Estimates, from a fitted model

Columns: ML-estimated work function [electronvolts]; ML-estimated Debye temperature [kelvin]; ML-estimated bulk modulus K [GPa]
La<sub>0.14</sub>Sr<sub>0.86</sub>B<sub>6</sub>: 2.8, 810, 163
La<sub>0.96</sub>Ce<sub>0.04</sub>: 3.1, 140, 26.5
GeI<sub>4</sub>Zr<sub>2</sub>: 4.3, 170, 26.8
Ta<sub>0.2675</sub>Nb<sub>0.8025</sub>S<sub>2</sub>: 6.0, 290, 59
GaAsSe4: 5.3, 180, 21.8
TlBi<sub>0.27</sub>Sb<sub>0.73</sub>Te<sub>2</sub>: 4.8, 160, 35.5
P<sub>0.92</sub>In<sub>0.08</sub>: 4.8, 310, 29.5
IrNb<sub>2</sub>: 4.2, 330, 256
Ho<sub>0.2</sub>Ce<sub>0.8</sub>B<sub>6.2</sub>: 2.7, 660, 174
AsBr₃CoH₆Sn: 4.6, 170, 14.9
Mg<sub>2</sub>N: 3.7, 570, 84
GdRuO4 (C2/c): 5.1, 430, 164
Hf<sub>2</sub>Se<sub>6</sub>Sn (R3): 5.5, 190, 35.6
C<sub>2</sub>Ir: 5.2, 430, 276
PtSe<sub>5</sub>Yb<sub>2</sub>: 4.7, 190, 64
Ga<sub>1.9</sub>Si<sub>0.1</sub>S<sub>3</sub>: 5.3, 310, 48.7